Task: estimate the ML-DFT (r2SCAN) result for the Ni(Bi) alloy at 850 K.
Answer: Gibbs energy of GB segregation -1.1 eV

Task: estimate the ML-DFT (r2SCAN) result for the Pd(Be) alloy at 850 K.
Answer: Gibbs energy of GB segregation -0.5 eV